# Neural-network predictions for materials that may not exist

ML-r2SCAN meta-GGA run on PtNiHf2 in Pmmm finished: reflectance (450 nm) = 45.1 %
ML-r²SCAN+rVV10 with HSE06 band edges run on ordered Ba0.5Ca0.5HgTe2 in Pc, Te vacancy (V_Te), at the allowed chemical potentials that minimize its formation energy (remark: further charges may be stable) finished: formation energy with Fermi level at valence band top (charge +2) = 0.06 eV
ML-r²SCAN shifted to the HSE06 gap run on NiTl3SiS7 in P1 finished: direct absorption at 589 nm = 11.1 per μm
ML-r2SCAN meta-GGA run on Pd12Ni4InCd3Sc16 in P-3m1 finished: states at Fermi level = 0.62 per eV per atom
ML-r²SCAN+rVV10 and r²SCAN run on CuYSSe in P21/c finished: electron polaron binding = 26 meV
ML-r²SCAN+rVV10 run on Cs6I3HCl2 in C2/m finished: predicted least direct gap with spin-orbit coupling = 3.60 eV
ML-r²SCAN+rVV10 shifted to the HSE06 gap run on CuKTl4O2S in C2/m finished: refractive index at 589 nm = 3.27
ML-r2SCAN meta-GGA run on Cr2Ti in I41/amd, (103) face finished: tensile surface stress averaged over directions = 0.49 N/m
ML-r²SCAN+rVV10 run on YSr3S4 in P2/c finished: mean phonon frequency = 171 cm-1
ML-r²SCAN+rVV10 shifted to the HSE06 gap run on C14H10F2O2 in P21/c finished: Abbe number = 13.9
ML-GW (G₀W₀@r²SCAN) run on TaSb5O12 in R-3m finished: predicted least direct gap = 5.15 eV
ML-r2SCAN meta-GGA run on Cu4LaGe in F-43m finished: states at Fermi level = 0.485 per eV per atom